Estimated by a model fitted to DFT

B2 NdCd(100) deposited on L12 VRh3(100) by ML-r2SCAN+rVV10 -> work of interfacial separation 4.4 J/m2
Pd(001)–MoB2(10−14) (rhombohedral MoB2 structure) interface by ML-r2SCAN+rVV10 (remark: this method has passed no lab check, and failed one on pairs that react) -> work of separation (WoS) 4 J/m2
Fd-3m PrPt2(111) on P21/c MoO2(010) by ML-r2SCAN+rVV10 -> work of interfacial separation 3.1 J/m2
P-3m1 MgI2(01-11) on P-3m1 SrMg2Sb2(0001) by ML-r2SCAN+rVV10 -> work of interfacial separation 0.4 J/m2
rhombohedral B13C2(01-12) deposited on orthorhombic perovskite NaMgF3(001) by ML-r2SCAN+rVV10 (remark: this method failed a lab check: work of separation) -> work of interfacial separation 1.6 J/m2
rhombohedral Sr2NBr(0001) deposited on CrVO4-type InVO4(010) by ML-r2SCAN+rVV10 -> work of interfacial separation 1 J/m2
Ca(001) on SiO2(101) (α-cristobalite structure) by ML-r2SCAN+rVV10 (remark: this method failed a lab check: a work of adhesion's change between two substrates) -> work of separation (WoS) 0.6 J/m2
P4/mmm TaRu(101) on P6/mmm MgB2(10-11) by ML-r2SCAN+rVV10 -> work of interfacial separation 4.4 J/m2
Hf(0001)–Si-terminated V3Si(111) (A15 structure) interface by ML-r2SCAN+rVV10 (remark: this method has passed no lab check, and failed one on pairs that react) -> work of separation (WoS) 4 J/m2
P63/mmc AuSn(10-11) on Fm-3m LaH2(110) by ML-r2SCAN+rVV10 -> work of interfacial separation 1.9 J/m2
tetragonal Nb21S8(110) deposited on face-centered cubic Pt(110) by ML-r2SCAN+rVV10 -> work of interfacial separation 6.2 J/m2
cubic SrF2(110) deposited on half-Heusler ThNiSn(110) by ML-r2SCAN+rVV10 -> work of interfacial separation 0.8 J/m2
V(110) on LaAlO3(10−10) (rhombohedral perovskite structure) by ML-r2SCAN+rVV10 (remark: this method failed a lab check: a work of adhesion's change between two substrates) -> work of separation (WoS) 2 J/m2
Fm-3m TaN(100) on Pm-3m Mg3NF3(100) by ML-r2SCAN+rVV10 (remark: this method failed a lab check: work of separation) -> work of interfacial separation 1.5 J/m2
P4/mbm Hf3Si2(110) on P-4m2 AlInAs2(100) [zincblende (110)] by ML-r2SCAN+rVV10 (remark: this method failed a lab check: work of separation) -> work of interfacial separation 2.6 J/m2
t-HfO2(001) deposited on orthorhombic CaH2(001) by ML-r2SCAN+rVV10 -> work of interfacial separation 1 J/m2
rhombohedral B(01-12) deposited on rhombohedral InBO3(10-14) by ML-r2SCAN+rVV10 -> work of interfacial separation 2.8 J/m2
zircon-type HfSiO4(101) deposited on orthorhombic P(010) by ML-r2SCAN+rVV10 -> work of interfacial separation 0.6 J/m2
I4/mmm In(110) on Fm-3m NdN(100) by ML-r2SCAN+rVV10 (remark: this method failed a lab check: work of separation) -> work of interfacial separation 0.8 J/m2
hexagonal TaS2(0001) deposited on hexagonal Zr(10-11) by ML-r2SCAN+rVV10 -> work of interfacial separation 4 J/m2
Fd-3m PrPt2(111) on Pm-3m PrCd(110) by ML-r2SCAN+rVV10 -> work of interfacial separation 2.5 J/m2
tetragonal MoSi2(110) deposited on trigonal Ta2C(0001) by ML-r2SCAN+rVV10 -> work of interfacial separation 5 J/m2
tetragonal TeO2(101) deposited on trigonal BaMg2Bi2(10-11) by ML-r2SCAN+rVV10 -> work of interfacial separation 0.9 J/m2
pyrite CuS2(100) deposited on orthorhombic PdSe2(001) by ML-r2SCAN+rVV10 (remark: this method failed a lab check: work of separation) -> work of interfacial separation 0.4 J/m2
hcp Er(0001) deposited on orthorhombic PtSi(100) by ML-r2SCAN+rVV10 -> work of interfacial separation 4.1 J/m2
tetragonal Nb5Ge3(101) deposited on 413 MAX phase AlTi4N3(0001) by ML-r2SCAN+rVV10 -> work of interfacial separation 4.6 J/m2
orthorhombic BaMgF4(010) deposited on monoclinic ZnV2O6(001) by ML-r2SCAN+rVV10 -> work of interfacial separation 0.6 J/m2
hexagonal Ru(0001) deposited on rhombohedral CuInO2(11-20) by ML-r2SCAN+rVV10 (remark: this method failed a lab check: work of separation) -> work of interfacial separation 1.9 J/m2
R-3m RbHoO2(0001) on P-3m1 Pd3P2S8(0001) by ML-r2SCAN+rVV10 -> work of interfacial separation 0.6 J/m2
cubic Cu3Au(100) deposited on orthorhombic Ta3S2(010) by ML-r2SCAN+rVV10 -> work of interfacial separation 1.2 J/m2
tetragonal ZrH2(112) deposited on tetragonal YB4(001) by ML-r2SCAN+rVV10 -> work of interfacial separation 3.6 J/m2
cubic ZrRu(110) deposited on hexagonal SrAgP(10-10) by ML-r2SCAN+rVV10 (remark: this method failed a lab check: work of separation) -> work of interfacial separation 1.6 J/m2